# Surrogate-model predictions for real and hypothetical materials (not first-principles results)

With ML-r²SCAN+rVV10, we obtain for a MgTiO$_{3}$(0001)/PrN(100) junction, fit 2 (remark: this method failed a lab check) an interface separation energy of 1.3 J/m2.
Calculations on a Ca$_{2}$VIr$_{3}$(0001) slab [P6$_{3}$/mmc, hexagonal] with ML-r2SCAN yield a vacuum work function of 2.4 eV.
With ML-r²SCAN+rVV10, we obtain for Sr$_{2}$CaYTe$_{4}$ [P2/m, monoclinic] a shear elastic modulus of 27 GPa.
With ML-r2SCAN, we obtain for a LaZn$_{6}$Si$_{2}$(112) slab [P4/mmm, tetragonal] a meta-GGA (r2SCAN) adsorption energy for *F of -1.6 eV.